Surrogate-model predictions (not simulated directly)

compound	symmetry	functional	distance to the next conduction band [eV]
Mg8Ge3Si	Pm-3m	ML-DFT (r2SCAN)	0.04
C9H10INO3S	P-1	ML-r2SCAN+rVV10	0.06
rubidium thallium silver bromide (RbTlAg2Br6)	R3	ML-r2SCAN+rVV10	3.10
Cs3Ca2F7	I4/mmm	ML-DFT (r2SCAN)	0.48
Al4(P2S6)3	C2	ML-DFT (r2SCAN)	0.17
Y4H8IBr3	P6_3/mmc	ML-r2SCAN+rVV10	0.03
silver copper aluminum sulfide (AgCuAl2S4)	I-42m	ML-DFT (r2SCAN)	0.70
CsCr2Br2Cl	Cmcm	ML-r2SCAN+rVV10	0.15
GaPSeS3	P4/mcc	ML-r2SCAN+rVV10	0.38
SrB4O6F2	P-1	ML-DFT (r2SCAN)	1.14
Sr10Mg5S6F18	R-3	ML-r2SCAN+rVV10	0.22
Ba2AlO3Cl	P4/nmm	ML-DFT (r2SCAN)	0.15
CuInAsO5	Pbam	ML-DFT (r2SCAN)	0.02
cesium rubidium magnesium fluoride (CsRb2MgF5)	Immm	ML-DFT (r2SCAN)	1.76
silver rhodium sulfide (Ag47RhS24)	Amm2	ML-DFT (r2SCAN)	0.43
RbTeO2H	P1	ML-DFT (r2SCAN)	0.78